Surrogate-model predictions for real and hypothetical materials (not first-principles results)

At the ML-DFT (r2SCAN) level, the (100) surface of CaLa2Se4 (Pnma) shows an IP of 5.3 eV.
At the ML-DFT (r2SCAN) level, Ba₃GeSe₅ (001) (I4/mcm) shows an IP of 4.2 eV.
At the ML-DFT (r2SCAN) level, Ta₇YKO₁₄F₁₁ (010) (Cc) shows an IP of 7.7 eV.
According to ML-DFT (r2SCAN), Pd₂NiC₆O₁₂ (101̄1) (R3) has an IP of 6.5 eV.